Approximate values: calculated results with some random noise added.

For Ca migration by the interstitial mechanism in ZrSiO4 (I41/amd, zircon-type, charge +2), the migration barrier (along [0 0 1]) at the approximate HSE06 level of theory is 0.18 eV.
Approximate PBE0 transition level above valence band (+4/+2) for a carbon atom occupying an oxygen lattice site paired with a carbon atom occupying an oxygen lattice site in α-Al2O3 (remark: C_O–C_O(+4) may not be converged; the host may rearrange around C_O–C_O(+4); a level of C_O–C_O may be missing): about 1.72 eV.
What does approximate r2SCAN+rVV10 with HSE06 band edges give for the hole barrier from the lower sheet into the upper of PbBi2Te4 on HfS3 (remark: this method failed a lab check: barrier for holes)? -0.84 eV.
If approximate r2SCAN (Ansatz, on a learned potential's structure, mesh ang: 32) is used for a Σ5(310) Mo GB with O_Mo at the compressed site, the resulting segregation energy per defect is -2.4 eV.
